ML estimates for real and hypothetical materials (not calculations).

With ML-HSE06 + spin-orbit coupling, we obtain for the InₓGa₁₋ₓN (x = 0.1875)/In₀.₂₅Al₀.₀₆₂₅Ga₀.₆₈₇₅N interface (substrate: AlN(0001)) (remark: this method failed a lab check) a conduction band discontinuity ΔE_c (positive if higher in In₀.₂₅Al₀.₀₆₂₅Ga₀.₆₈₇₅N) of -0.07 eV. Calculations on the InAs₁₋ₓPₓ (x = 0.3125)/Al₀.₃₁₂₅Ga₀.₆₈₇₅As₀.₄₃₇₅Sb₀.₅₆₂₅ interface (substrate: Al₀.₈₇₅Ga₀.₁₂₅Sb(110)) with ML-HSE06 + spin-orbit coupling (remark: this method failed a lab check) yield a conduction band discontinuity ΔE_c (positive if higher in Al₀.₃₁₂₅Ga₀.₆₈₇₅As₀.₄₃₇₅Sb₀.₅₆₂₅) of 0.54 eV. Calculations on the GaAs/InₓGa₁₋ₓP (x = 0.125) interface (substrate: GaAs(110)) with ML-HSE06 + spin-orbit coupling (remark: this method failed a lab check) yield a conduction band discontinuity ΔE_c (positive if higher in In₀.₁₂₅Ga₀.₈₇₅P) of 0.19 eV. With ML-HSE06 + spin-orbit coupling, we obtain for In0.25Ga0.75As/MgS on GaAs(110) (remark: this method failed a lab check) a conduction band discontinuity ΔE_c (positive if higher in MgS) of 0.77 eV. Calculations on In0.375Ga0.625As0.375P0.625/In0.25Al0.75As0.3125P0.6875 on Zn0.6875Mg0.3125Se(001) with ML-HSE06 + spin-orbit coupling (remark: this method failed a lab check) yield a conduction band discontinuity ΔE_c (positive if higher in In₀.₂₅Al₀.₇₅As₀.₃₁₂₅P₀.₆₈₇₅) of 0.09 eV. With ML-HSE06 + spin-orbit coupling, we obtain for MgS0.625Te0.375/InP on InP(001) (remark: this method failed a lab check) a conduction band discontinuity ΔE_c (positive if higher in InP) of -0.97 eV. Calculations on the InₓAl₁₋ₓP (x = 0.5625)/ZnS₁₋ₓTeₓ (x = 0.4375) interface (substrate: GaAs(001)) with ML-HSE06 + spin-orbit coupling (remark: this method failed a lab check) yield a conduction band discontinuity ΔE_c (positive if higher in ZnS₀.₅₆₂₅Te₀.₄₃₇₅) of 0.16 eV. With ML-HSE06 + spin-orbit coupling, we obtain for the InₓAl₁₋ₓSb (x = 0.25)/AlₓGa₁₋ₓSb (x = 0.875) interface (substrate: InP₀.₈₁₂₅Sb₀.₁₈₇₅(001)) (remark: this method failed a lab check) a conduction band discontinuity ΔE_c (positive if higher in Al₀.₈₇₅Ga₀.₁₂₅Sb) of 0.01 eV. Calculations on the MgS/AlP interface (substrate: GaAs(001)) with ML-HSE06 + spin-orbit coupling (remark: this method failed a lab check) yield a conduction band discontinuity ΔE_c (positive if higher in AlP) of -0.67 eV. With ML-HSE06 + spin-orbit coupling, we obtain for the Hg₀.₂₅Zn₀.₆₂₅Mg₀.₁₂₅Se/In₀.₅₆₂₅Ga₀.₄₃₇₅As₀.₇₅Sb₀.₂₅ interface (substrate: InP₀.₅₆₂₅Sb₀.₄₃₇₅(110)) (remark: this method failed a lab check) a conduction band discontinuity ΔE_c (positive if higher in In₀.₅₆₂₅Ga₀.₄₃₇₅As₀.₇₅Sb₀.₂₅) of -0.10 eV. Calculations on In0.6875Ga0.3125As/Zn0.875Mg0.125S0.3125Te0.6875 on InP(001) with ML-HSE06 + spin-orbit coupling (remark: this method failed a lab check) yield a conduction band discontinuity ΔE_c (positive if higher in Zn₀.₈₇₅Mg₀.₁₂₅S₀.₃₁₂₅Te₀.₆₈₇₅) of 1.06 eV. Calculations on the CdSe₁₋ₓTeₓ (x = 0.625)/InₓGa₁₋ₓSb (x = 0.5) interface (substrate: Hg₀.₃₁₂₅Mg₀.₆₈₇₅Te(001)) with ML-HSE06 + spin-orbit coupling (remark: this method failed a lab check) yield a conduction band discontinuity ΔE_c (positive if higher in In₀.₅Ga₀.₅Sb) of -0.09 eV. Calculations on Al0.25Ga0.75N/In0.0625Ga0.9375N on ZnO(0001) with ML-HSE06 + spin-orbit coupling (remark: this method failed a lab check) yield a conduction band discontinuity ΔE_c (positive if higher in In₀.₀₆₂₅Ga₀.₉₃₇₅N) of -0.42 eV. With ML-HSE06 + spin-orbit coupling, we obtain for the AlAs₁₋ₓSbₓ (x = 0.4375)/InₓAl₁₋ₓAs (x = 0.8125) interface (substrate: In₀.₃₇₅Ga₀.₆₂₅As(001)) (remark: this method failed a lab check) a conduction band discontinuity ΔE_c (positive if higher in In₀.₈₁₂₅Al₀.₁₈₇₅As) of -0.70 eV. Calculations on the InₓGa₁₋ₓAs (x = 0.75)/In₀.₈₁₂₅Ga₀.₁₈₇₅As₀.₆₂₅P₀.₃₇₅ interface (substrate: InP(001)) with ML-HSE06 + spin-orbit coupling (remark: this method failed a lab check) yield a conduction band discontinuity ΔE_c (positive if higher in In₀.₈₁₂₅Ga₀.₁₈₇₅As₀.₆₂₅P₀.₃₇₅) of 0.17 eV. Calculations on the Ge₁₋ₓSnₓ (x = 0.125)/Si₀.₀₆₂₅Ge₀.₈₄₃₇₅Sn₀.₀₉₃₇₅ interface (substrate: Si₀.₁₂₅Ge₀.₈₇₅(001)) with ML-HSE06 + spin-orbit coupling (remark: this method failed a lab check) yield a conduction band discontinuity ΔE_c (positive if higher in Si₀.₀₆₂₅Ge₀.₈₄₃₇₅Sn₀.₀₉₃₇₅) of 0.07 eV. With ML-HSE06 + spin-orbit coupling, we obtain for GaSb/Al0.25Ga0.75As0.9375Sb0.0625 on In0.25Ga0.75As(001) (remark: this method failed a lab check) a conduction band discontinuity ΔE_c (positive if higher in Al₀.₂₅Ga₀.₇₅As₀.₉₃₇₅Sb₀.₀₆₂₅) of -0.25 eV. Calculations on the Ge₁₋ₓSnₓ (x = 0.125)/InP interface (substrate: GaAs(001)) with ML-HSE06 + spin-orbit coupling (remark: this method failed a lab check) yield a conduction band discontinuity ΔE_c (positive if higher in InP) of 0.03 eV. With ML-HSE06 + spin-orbit coupling, we obtain for Hg0.4375Zn0.5625S0.5Se0.5/Zn0.8125Cd0.1875Se on Ge(110) (remark: this method failed a lab check) a conduction band discontinuity ΔE_c (positive if higher in Zn₀.₈₁₂₅Cd₀.₁₈₇₅Se) of 0.74 eV. With ML-HSE06 + spin-orbit coupling, we obtain for the InₓAl₁₋ₓSb (x = 0.8125)/CdₓMg₁₋ₓTe (x = 0.125) interface (substrate: CdTe(110)) (remark: this method failed a lab check) a conduction band discontinuity ΔE_c (positive if higher in Cd₀.₁₂₅Mg₀.₈₇₅Te) of 0.99 eV. With ML-HSE06 + spin-orbit coupling, we obtain for the GaSb/HgₓMg₁₋ₓSe (x = 0.3125) interface (substrate: In₀.₈₇₅Al₀.₁₂₅As(001)) (remark: this method failed a lab check) a conduction band discontinuity ΔE_c (positive if higher in Hg₀.₃₁₂₅Mg₀.₆₈₇₅Se) of -0.49 eV. Calculations on the GaSb/InAs₁₋ₓPₓ (x = 0.6875) interface (substrate: In₀.₆₈₇₅Ga₀.₃₁₂₅As(001)) with ML-HSE06 + spin-orbit coupling (remark: this method failed a lab check) yield a conduction band discontinuity ΔE_c (positive if higher in InAs₀.₃₁₂₅P₀.₆₈₇₅) of -0.69 eV. Calculations on the In₀.₄₃₇₅Al₀.₃₇₅Ga₀.₁₈₇₅As/Al₀.₁₈₇₅Ga₀.₈₁₂₅As₀.₉₃₇₅Sb₀.₀₆₂₅ interface (substrate: InP(001)) with ML-HSE06 + spin-orbit coupling (remark: this method failed a lab check) yield a conduction band discontinuity ΔE_c (positive if higher in Al₀.₁₈₇₅Ga₀.₈₁₂₅As₀.₉₃₇₅Sb₀.₀₆₂₅) of -0.02 eV. Calculations on the GaN/In₀.₁₈₇₅Al₀.₃₁₂₅Ga₀.₅N interface (substrate: In₀.₁₂₅Ga₀.₈₇₅N(101̄0)) with ML-HSE06 + spin-orbit coupling (remark: this method failed a lab check) yield a conduction band discontinuity ΔE_c (positive if higher in In₀.₁₈₇₅Al₀.₃₁₂₅Ga₀.₅N) of -0.10 eV. With ML-HSE06 + spin-orbit coupling, we obtain for the In₀.₄₃₇₅Ga₀.₅₆₂₅As₀.₃₇₅Sb₀.₆₂₅/In₀.₇₅Ga₀.₂₅As₀.₉₃₇₅P₀.₀₆₂₅ interface (substrate: In₀.₃₇₅Ga₀.₆₂₅As(001)) (remark: this method failed a lab check) a conduction band discontinuity ΔE_c (positive if higher in In₀.₇₅Ga₀.₂₅As₀.₉₃₇₅P₀.₀₆₂₅) of -0.50 eV. Calculations on the InₓAl₁₋ₓP (x = 0.25)/InₓAl₁₋ₓAs (x = 0.6875) interface (substrate: InP(001)) with ML-HSE06 + spin-orbit coupling (remark: this method failed a lab check) yield a conduction band discontinuity ΔE_c (positive if higher in In₀.₆₈₇₅Al₀.₃₁₂₅As) of -0.18 eV. With ML-HSE06 + spin-orbit coupling, we obtain for the InₓGa₁₋ₓAs (x = 0.9375)/InP interface (substrate: AlP(001)) (remark: this method failed a lab check) a conduction band discontinuity ΔE_c (positive if higher in InP) of 0.42 eV. Calculations on In0.5Al0.5As/In0.5625Al0.125Ga0.3125As on InAs0.75Sb0.25(001) with ML-HSE06 + spin-orbit coupling (remark: this method failed a lab check) yield a conduction band discontinuity ΔE_c (positive if higher in In₀.₅₆₂₅Al₀.₁₂₅Ga₀.₃₁₂₅As) of -0.42 eV. Calculations on the InₓAl₁₋ₓAs (x = 0.8125)/GaSb interface (substrate: InP(001)) with ML-HSE06 + spin-orbit coupling (remark: this method failed a lab check) yield a conduction band discontinuity ΔE_c (positive if higher in GaSb) of 0.79 eV. Calculations on the InₓGa₁₋ₓAs (x = 0.6875)/InₓAl₁₋ₓP (x = 0.5) interface (substrate: GaAs(001)) with ML-HSE06 + spin-orbit coupling (remark: this method failed a lab check) yield a conduction band discontinuity ΔE_c (positive if higher in In₀.₅Al₀.₅P) of 0.67 eV. With ML-HSE06 + spin-orbit coupling, we obtain for the In₀.₈₁₂₅Ga₀.₁₈₇₅As₀.₇₅Sb₀.₂₅/AlₓGa₁₋ₓSb (x = 0.5) interface (substrate: GaSb(001)) (remark: this method failed a lab check) a conduction band discontinuity ΔE_c (positive if higher in Al₀.₅Ga₀.₅Sb) of 1.22 eV. Calculations on the In₀.₁₂₅Ga₀.₈₇₅As₀.₈₁₂₅P₀.₁₈₇₅/AlAs₁₋ₓPₓ (x = 0.3125) interface (substrate: GaAs(001)) with ML-HSE06 + spin-orbit coupling (remark: this method failed a lab check) yield a conduction band discontinuity ΔE_c (positive if higher in AlAs₀.₆₈₇₅P₀.₃₁₂₅) of -0.01 eV.